Values estimated by a neural network for materials that may not exist (not simulated directly):

When MgCd7O8 (Cm) is calculated with ML-r²SCAN, the ε(0) is 10.5. We ran ML-r²SCAN on amorphous iron-zirconium-boron (41 at.% Fe, 12 at.% Zr and 47 at.% B) (remark: a learned potential made the glass) and found that its mass density is 6.54 g/cm3. We ran ML-r²SCAN on Ba₈Y₂PdRh₁₂ (Imm2) and found that its heat of formation is -0.33 eV atom⁻¹. We ran ML-r2SCAN+rVV10 on Sc₃V₃Si₂B₉W₆ (R3̄m) and found that its heat of formation is -0.65 eV atom⁻¹. We ran an ML model of the study of adsorption in HSE06 (starting from r2SCAN+rVV10's structures) on the (104) surface of YSc₂MgC (P4/mmm) and found that its HSE06 adsorption energy of CO is -3.19 eV. We ran ML-r²SCAN on SrPrZn2O5 (P4/mmm) (remark: 4f levels left out) and found that its predicted E_gap is 0.00 eV. When a-Hf₁₉.₄Al₇.₁Si₆.₃Zr₆.₇O₃₀.₂N₃₀.₂ is calculated with ML-r2SCAN+rVV10 (remark: a learned potential made the glass), the energy of formation from the elements is -2.48 eV atom⁻¹. When LiMgInP₂ (P4₃2₁2) is calculated with ML-HSE06 with spin-orbit coupling where it matters, the m_e* is 0.32 mₑ. When Cu2ZnSnSeO3 (Cm) is calculated with ML-HSE06, the predicted E_gap is 0.44 eV. When interstitial Ag in AgSb3O2(NbO4)2 (P1) is calculated with ML-HSE06 (remark: further charges may be stable), the acceptor ionization energy (-1/0) is 2.39 eV. When K₂HgI₄ (P2₁/m) is calculated with ML-r²SCAN, the optical permittivity ε_opt is 3.71. We ran ML-r²SCAN on the (131) surface of PtFe₃Ge₂ (C2/m) and found that its work function is 4.66 eV. We ran ML-r²SCAN on the (201) surface of Ti₂Hf₂ZrSi₃ (Cmcm) and found that its surface energy per unit area is 2.13 J m⁻². When the Te_Si defect in Ca₄SiTe₂ (Cc) is calculated with ML-r2SCAN+rVV10 with HSE06 band edges (remark: further charges may be stable), the (0/+1) charge transition level above the VBM is 1.24 eV. When ErPt₂Al₃ (P1) is calculated with ML-r²SCAN (remark: 4f levels left out), the predicted E_gap is 0.00 eV. When amorphous Zr-doped La₂O₃ (13 cation % Zr) is calculated with ML-r2SCAN+rVV10 (remark: a learned potential made the glass), the mass density is 6.14 g/cm3. When a-Si₂₁.₃Mg₁₈.₁O₆₀.₆ is calculated with an ML model of a learned potential, the mass density is 2.56 g/cm3. When a Pb (001)/Ta₃N₅ (110) (pseudobrookite structure) stack is calculated with ML-r2SCAN+rVV10 (remark: this method failed a lab check), the interface separation energy is 0.62 J m⁻². When Sr₂₉La₂O₃₂ (C222₁) is calculated with ML-r²SCAN, the predicted E_gap is 3.71 eV. When LaY2Sc3O9 (Pc) is calculated with ML-r2SCAN, quasi-harmonic to first order, the r2SCAN-calculated average linear thermal expansivity at room temperature is 8.3 ×10⁻⁶ K⁻¹. When HfSeBi₂ (P4mm) is calculated with ML-r²SCAN, the bulk resistivity at room temperature is 33.0 μΩ·cm. We ran ML-r²SCAN on Ba₂Al₄Fe₃Si₆ (I2₁2₁2₁) and found that its predicted E_gap is 0.00 eV. When bismuth in ruthenium at 450 K is calculated with ML-r²SCAN, the ΔG_seg (bulk → GB) is -1.07 eV. We ran ML-r2SCAN+rVV10 on the (110) surface of Th4ZrAl3InRu3 (P4mm) and found that its work function is 3.64 eV.